Estimated by a model fitted to DFT

compound; functional; ideal work of separation [J/m²]
Pm-3m Pd3Sn(100) with an I4/mcm CuAl2(101) overlayer; ML-predicted r2SCAN+rVV10; 3.86
Pm-3m NbRh3(111) on Fd-3m YRh2(111); ML-predicted r2SCAN+rVV10; 4.04
I-42m Cu2CdGeSe4(001) with a Fm-3m SrS(100) overlayer; ML-predicted r2SCAN+rVV10; 0.65
Cmcm YGe(001) with a P6/mmm SrPd5(10-10) overlayer; ML-predicted r2SCAN+rVV10; 3.65